Calculated results with some random noise added

At the approximate r2SCAN level, H interstitial in rock-salt ZrN shows a migration barrier (in all three dimensions) of 1.07 eV.
According to approximate r2SCAN, interstitial Ta in charge state 0 in 4H-SiC (unpaired electrons: 1) has a migration energy (within the (0 0 1) plane) of 2.21 eV.
According to approximate r2SCAN, C_int [0] in Cu2O (cuprite) (remark: In r2SCAN the search met a form with two or more host atoms on other elements' sites, 1.3 eV under the path's top) has a migration enthalpy (in all three dimensions) of 1.12 eV.
At the approximate r2SCAN level, the +2 state of Ru atom at an interstitial site in LiTaO3 (R3c) (rhombohedral) shows a long-range migration barrier (in all three dimensions) of 3.13 eV.
At the approximate r2SCAN level, C substituting O and migrating via a O vacancy, q = 0 in TiO2 (anatase) shows a migration barrier (along [0 1 0]) of 1.95 eV.
At the approximate HSE06 level, S hopping via vacancies in WSe2 (P63/mmc) (bulk 2H, on Se's site, paired with a vacancy of Se, charge 0) shows a migration barrier (within the (0 0 1) plane) of 3.21 eV.
At the approximate HSE06 level, Ru in interstitial configuration with charge +2 in YOF (R-3m) (rhombohedral) (remark: r2SCAN's barrier changed by +0.42 eV from the smaller supercell to the larger, so it may not be converged in the cell's size; In r2SCAN the search met a form with two or more host atoms on other elements' sites, 3.0 eV under the path's top; If the spin changes on the way, to 2 unpaired electrons, the barrier in r2SCAN could be as low as 4.18 eV; If the spin changes on the way, to 2 unpaired electrons, the barrier in HSE06 could be as low as 4.18 eV) shows a migration enthalpy (within the (0 0 1) plane) of 4.77 eV.
At the approximate HSE06 level, bromine migration by the interstitial mechanism in GeO2 (P3121) (α-quartz, charge -1) shows a migration energy (along [0 0 1]) of 0.66 eV.